Values estimated by a neural network for possibly hypothetical materials (not calculations).

ML-r2SCAN+rVV10 predicts that orthorhombic Na4Ag2Se (#57) (remark: without LO-TO splitting) has a highest optical phonon frequency at Γ of 213 1/cm.
ML-r2SCAN with HSE06 band edges predicts that LaGa2 on Ga2AsSb (110) (remark: this method failed a lab check) has an electron barrier height of 0.05 eV.
ML-r²SCAN gives a film of crystalline TaWN2 on Al2O3 (remark: a learned potential made the glass; this method failed a lab check) an effective workfunction Φ_eff of 4.83 eV.
ML-r²SCAN gives Zr5Cu16Pd3 (P-43m) a predicted band-gap energy of 0.00 eV.
ML-r²SCAN predicts that trigonal Lu2CAt2 (#164) has a hole effective mass of 0.53 m₀.
ML-r²SCAN predicts that the (201) facet of monoclinic Rb2NiSe3 (#12) has a surface energy σ of 0.16 J m⁻².
ML-r²SCAN gives trigonal Sr2La2O5 (#164) an average electron effective mass of 1.05 m₀.
ML-r²SCAN predicts that orthorhombic PbAgIn4 (#65) has a Drude plasma energy ħΩ_p of 7.08 eV.